| Compound | Symmetry | System | Functional | Remark | Result |
|---|---|---|---|---|---|
| AgMnSbS3 | P212121 | point defect Sn_Sb, at the chemical potential limit most favorable to the defect | ML-r2SCAN with HSE06 band edges | further charges may be stable | formation energy with Fermi level in mid gap 0.5 eV |
| Rh2WPd | I4/mmm | - | ML-r2SCAN meta-GGA | - | estimated band gap 0.0 eV |
| bismuth telluride | P-3m1 | - | ML-r2SCAN and r2SCAN+rVV10 | - | electronic permittivity 21 |
| amorphous Al0.9Ge0.1O1.55 | - | - | ML-r2SCAN+rVV10 | a learned potential made the glass | density 3.4 g/cm³ |